Estimates, from a fitted model

Columns: ML-estimated formation enthalpy [eV per atom]; ML-estimated T_m [K]; ML-estimated bulk modulus B [gigapascals]; ML-estimated Debye temperature θ_D [K]
BiTe0.2Se0.8I (Pnma): -0.33 800 22.9 128
Si₂Sb: 0.03 1000 56 323
rubidium aluminum hydride (RbAlH₄): -0.29 500 10.1 235
BaNa₃Pr₃Br₂F₂₀: -3.17 860 42.7 267
thallium silver selenide (TlAg₉Se₅): -0.15 1000 54 145
barium sodium manganese fluoride (Ba₂NaMnF₇): -3.64 1200 59 319
lanthanum magnesium cadmium chloride (LaMg₂Cd₄Cl₁₅): -1.79 820 27.3 200
barium calcium fluoride (BaCa₂F₆): -4.23 1500 69 393
thallium bromide (TlBr₃): -0.58 430 12.7 104
B4Si3O12: -2.87 1000 65 629
strontium lithium nitride (SrLiN) (Pnma, orthorhombic): -0.60 1200 60 370
RbCoICl₂: -1.34 750 17.7 154
Fe₃H₄O₅: -1.26 950 69 462
calcium lanthanum fluoride (Ca₂LaF₇): -4.31 1400 82 423
TiI2N2: -0.51 740 21.0 176
NaCuBrO: -1.25 970 30.2 227
potassium lutetium chloride (K₃LuCl₆): -2.43 1000 17.6 193
Cu₂Sn intermetallic: -0.05 960 103 289
ErTi₂ intermetallic: -0.04 1600 75 258
LaRh intermetallic: -0.71 1500 79 181
I3Sc: -1.40 1000 13.9 134
AgTiSN (C2/c, monoclinic): -0.91 1400 96 299
holmium gallium sulfide (Ho₃GaS₆): -1.99 1700 78 287
potassium thallium oxide (K₉TlO₅): -1.26 910 29.9 248
calcium arsenide (Ca₅As₃): -1.24 1800 47.9 313
TiV₂ intermetallic: -0.04 1700 138 293
Cs4CaPd2Cl10: -1.85 820 15.7 156
O₃Bi: -0.72 1100 89 313
magnesium germanide (MgGe₂): -0.12 900 54 302
MgP2: -0.53 1300 51 412
InW intermetallic: 0.19 1700 150 288
RbLiCa₂P₄O₁₃: -2.85 1300 49.7 436